Estimates from a network trained on simulations for known or invented materials (not simulated directly)

formula  space group  case  functional  heat of solution from its element [eV]
cubic Ir  Fm-3m  isolated Pd solute atom  ML-DFT-r2SCAN  0.6
Hf  P63/mmc  dilute Cu solute  ML-DFT-r2SCAN  0.7